Estimates for ideal, clean interfaces

According to ML-estimated r2SCAN+rVV10, I4/mmm TiAl3(112) on Fm-3m Au(111) has a work of separation of 2.89 J/m².
According to ML-estimated r2SCAN+rVV10, the Pm-3m Cu3Au(111)/R-3m YOF(0001) interface (remark: this method failed a lab check: work of separation) has a work of separation of 0.39 J/m².
According to ML-estimated r2SCAN+rVV10, the P6/mmm YB2(10-11)/R-3m NaTmS2(0001) interface (remark: this method failed a lab check: work of separation) has a work of separation of 0.94 J/m².
According to ML-estimated r2SCAN+rVV10, the Fd-3m LaPt2(100)/P4/nmm SnO(001) interface (remark: this method failed a lab check: work of separation) has a work of separation of 1.52 J/m².
According to ML-estimated r2SCAN+rVV10, Ti-terminated 312 MAX-structured Ti3AlC2(0001) covered by Bi(0001) (remark: this method has passed no lab check, and failed one on pairs that react) has a work of separation of 2.17 J/m².
At the ML-estimated r2SCAN+rVV10 level, Pnma Ru2Si(001) on Pnma SrNbO3(101) shows a work of separation of 2.68 J/m².
At the ML-estimated r2SCAN+rVV10 level, the Fm-3m Ir(100)/R-3m KTbS2(0001) interface (remark: this method failed a lab check: work of separation) shows a work of separation of 0.56 J/m².
According to ML-estimated r2SCAN+rVV10, Fm-3m InTe(100) on I-42d CdSnAs2(110) (remark: this method failed a lab check: work of separation) has a work of separation of 0.62 J/m².
At the ML-estimated r2SCAN+rVV10 level, Fm-3m Ac(111) on Fm-3m Co(100) shows a work of separation of 2.91 J/m².
At the ML-estimated r2SCAN+rVV10 level, the P63/mmc Tm(10-11)/P63/mmc Mo2GaC(0001) interface shows a work of separation of 3.85 J/m².
According to ML-estimated r2SCAN+rVV10, the Fm-3m YSe(100)/I-4 ZnIn2Se4(100) interface (remark: this method failed a lab check: work of separation) has a work of separation of 0.98 J/m².
At the ML-estimated r2SCAN+rVV10 level, the P6/mmm MgB2(10-11)/Ia-3 Ho2O3(110) interface (remark: this method failed a lab check: work of separation) shows a work of separation of 1.59 J/m².